Properties predicted by machine learning for materials that may not exist (not simulated directly).

LiCu2Si2B18P [P2/m, monoclinic]
functional: ML-HSE06
predicted electronic band gap: 1.89 eV

BaVAsPb3O11 [P21/m, monoclinic]
functional: ML-evGW0
predicted electronic band gap: 4.55 eV

Sb3As2S [P-3m1]
functional: ML-HSE06
predicted electronic band gap: 0.00 eV

Tl2Cd3Pb3I6Cl8 [P-1, triclinic]
functional: ML-HSE06
predicted electronic band gap: 3.42 eV

La5Os2Si2Sb2O3Br [P4/nmm]
functional: ML-HSE06
predicted electronic band gap: 0.00 eV

C32H24Cl2O8Rh2 [F222, orthorhombic]
functional: ML-HSE06
predicted electronic band gap: 3.30 eV

Os2Ge3 [P-4c2, tetragonal]
functional: ML-HSE06
predicted electronic band gap: 1.23 eV

Al2ZnInTe4Se [Fd-3m]
functional: ML-HSE06
predicted electronic band gap: 0.00 eV

Ca8Ge15ZrO40 [Cm, monoclinic]
functional: ML-DD-r2SCANH
predicted electronic band gap: 6.05 eV

C8H20N2O4 [P-1, triclinic]
functional: ML-HSE06
predicted electronic band gap: 6.80 eV

Tb2In4Ni3O15 [P21/c, monoclinic]
functional: ML-HSE06
remark: 4f levels left out
predicted electronic band gap: 2.07 eV

LiNpO(PO4)·2H2O [Cmce, orthorhombic]
functional: ML-HSE06
predicted electronic band gap: 3.86 eV

ordered HgTe0.2Se0.8 [P3m1, trigonal]
functional: ML-G0W0 with spin-orbit coupling
predicted electronic band gap: 0.00 eV

HAl2F7 [C2/c, monoclinic]
functional: an ML model of an optimally tuned hybrid with spin-orbit coupling
predicted electronic band gap: 11.26 eV

Na4CdO3 [Cc, monoclinic]
functional: ML-GW (G₀W₀@HSE06)
predicted electronic band gap: 3.62 eV

W3Te2Se4 [Cm, monoclinic]
functional: ML-G0W0 with spin-orbit coupling
predicted electronic band gap: 1.22 eV

K4TlF5 [I4/m, tetragonal]
functional: ML-HSE06
predicted electronic band gap: 5.47 eV

CsAg5F6 [C2/m, monoclinic]
functional: ML-HSE06
predicted electronic band gap: 2.02 eV

Cu2MgPTeS3 [P1, triclinic]
functional: ML-HSE06
predicted electronic band gap: 1.58 eV

SrGe4O9 [C2]
functional: ML-HSE06
predicted electronic band gap: 5.15 eV

SrTi14PbSe15O15 [P21, monoclinic]
functional: ML-HSE06
predicted electronic band gap: 1.37 eV

MgZnMo2N4 [P-3m1]
functional: ML-HSE06 with spin-orbit coupling
predicted electronic band gap: 1.04 eV

SiPO3N [P1, triclinic]
functional: ML-HSE06
predicted electronic band gap: 7.01 eV

Sn4SiS6 [Cc, monoclinic]
functional: ML-HSE06
predicted electronic band gap: 1.91 eV

ordered BeSn0.5Si0.5P2 [I-4, tetragonal]
functional: ML-HSE06 with spin-orbit coupling
predicted electronic band gap: 1.51 eV

C7H7IN2O3 [P-1, triclinic]
functional: ML-HSE06
predicted electronic band gap: 3.03 eV

C13H15NO2 [P-1, triclinic]
functional: ML-DD-r2SCANH with spin-orbit coupling
predicted electronic band gap: 5.58 eV

Ba10As3CN5 [F-43m]
functional: ML-G0W0 with spin-orbit coupling
predicted electronic band gap: 1.45 eV

Ca5Fe3Co2Si5Ge10 [I4mm]
functional: ML-HSE06
predicted electronic band gap: 0.00 eV

C7H7NS4W [P-1, triclinic]
functional: ML-HSE06
predicted electronic band gap: 2.28 eV

TlFeIrO4 [C2/c, monoclinic]
functional: ML-HSE06
predicted electronic band gap: 1.17 eV

GeW2S6 [C2, monoclinic]
functional: ML-HSE06
predicted electronic band gap: 1.47 eV